ML-r²SCAN+rVV10 with HSE06 band edges predicts that F-43m CuI(110) on Pnma LaScO3(001), fit 2 has a valence offset (film less substrate) of 2.1 eV.

ML-r²SCAN+rVV10 with HSE06 band edges predicts that a Mg3P2(110)/BaSiN2(010) stack has a valence offset (film less substrate) of -0.4 eV.